According to ML-r²SCAN+rVV10 with HSE06 band edges, the Fd-3m Si(100)/Pnma GeSe(100) interface has a valence offset (film less substrate) of 0.12 eV.
According to ML-r²SCAN+rVV10 with HSE06 band edges, the Fm-3m Rb2Te(110)/Fm-3m SrF2(110) interface has a valence offset (film less substrate) of 5.05 eV.
According to ML-r²SCAN+rVV10 with HSE06 band edges, the Fd-3m Ge(100)/F-43m SiGe(110) interface has a valence offset (film less substrate) of 0.26 eV.
At the ML-r²SCAN+rVV10 with HSE06 band edges level, the P-3m1 La2O2Se(0001)/Cmce P(010) interface shows a valence offset (film less substrate) of -0.49 eV.
At the ML-r²SCAN+rVV10 with HSE06 band edges level, Ia-3 Y2O3(110) on R-3c Al2O3(11-23), fit 4 shows a valence offset (film less substrate) of 0.43 eV.
At the ML-r²SCAN+rVV10 with HSE06 band edges level, the R-3c CaCO3(10-11)/P-4m2 HgCdTe2(100) [zincblende (110)] interface shows a valence offset (film less substrate) of -2.54 eV.
At the ML-r²SCAN+rVV10 with HSE06 band edges level, the I4_1/amd TiO2(101)/F-43m CdTe(110) interface shows a valence offset (film less substrate) of -2.97 eV.
At the ML-r²SCAN+rVV10 with HSE06 band edges level, the P4/nmm PrOCl(001)/R-3m Ca2AsI(10-14) interface (remark: 4f levels left out) shows a valence offset (film less substrate) of -3.49 eV.
According to ML-r²SCAN+rVV10 with HSE06 band edges, Fm-3m LiF(100) on R-3m Al4C3(0001) has a valence offset (film less substrate) of -6.01 eV.
At the ML-r²SCAN+rVV10 with HSE06 band edges level, Fm-3m SrS(100) on I-42d CuAlSe2(101) shows a valence offset (film less substrate) of -0.65 eV.
At the ML-r²SCAN+rVV10 with HSE06 band edges level, the R3m MoS2(0001)/Fm-3m Li3Sb(110) interface shows a valence offset (film less substrate) of -0.93 eV.
According to ML-r²SCAN+rVV10 with HSE06 band edges, the Immm CsS(101)/Fm-3m SrO(100) interface has a valence offset (film less substrate) of 0.51 eV.